Values estimated by a neural network for materials that may not exist:

Y5Hf3N8 (R-3m, rhombohedral) by ML-r2SCAN meta-GGA → lowest plasmon 2.1 eV
Hf3Ru4Pt (P4/mmm, tetragonal) by ML-r2SCAN meta-GGA → lowest plasmon 13.0 eV
Sr2Pd4AgSn3 (P-4m2, tetragonal) by ML-r2SCAN+rVV10 → lowest plasmon 11.3 eV
CuSr3Se6 (P63/mcm, hexagonal) by ML-r2SCAN meta-GGA → lowest plasmon 3.7 eV
Ba2Pt4Sn3B (P-4m2, tetragonal) by ML-r2SCAN meta-GGA → lowest plasmon 11.8 eV
Ti3B12Mo15Ir20Ru10 (P4/m, tetragonal) by ML-r2SCAN meta-GGA → lowest plasmon 17.8 eV
YInSnAs (Pmmm, orthorhombic) by ML-r2SCAN meta-GGA → lowest plasmon 14.1 eV
Fe2Pd9Pt (P4/mmm) by ML-r2SCAN meta-GGA → lowest plasmon 9.6 eV
CeSi2Zn3 (P6/mmm) by ML-r2SCAN meta-GGA → lowest plasmon 14.4 eV
Zn3In2Ni24Sn3 (R-3m) by ML-r2SCAN meta-GGA → lowest plasmon 14.1 eV
Y2CuGe3 (P6/mmm, hexagonal) by ML-r2SCAN meta-GGA → lowest plasmon 15.4 eV
BaInGe (P21/c, monoclinic) by ML-r2SCAN meta-GGA → lowest plasmon 10.8 eV